amorphous Al66H34 (1.881 g/cm3)
functional: ML-r²SCAN+rVV10
remark: a learned potential made the glass
modulus of elasticity: 70 GPa

PrO in Pnnm
functional: ML-r²SCAN+rVV10, quasi-harmonic to first order
direction-averaged linear expansion coefficient α_L(300 K) computed with the r2SCAN functional: 8.2 ×10⁻⁶ K⁻¹